Neural-network predictions

[ML-r2SCAN with HSE06 band edges] Rh2O3(II)-type Ga2O3, Li_i defect, growth conditions giving the lowest defect formation energy (remark: further charges may be stable): defect formation energy at mid-gap = 1.8 eV
[ML-r2SCAN] CHfSnTi (Cmmm, no. 65): shear modulus G = 88 GPa